Approximate values from a learned model for real and hypothetical materials (not first-principles results)

We ran ML-r2SCAN with HSE06 band edges on the H_{i} defect in Ga2AlN3 (Imm2) (in the growth that favours it most) (remark: further charges may be stable) and found that its defect formation energy E^f for a mid-gap Fermi level is 1.83 eV.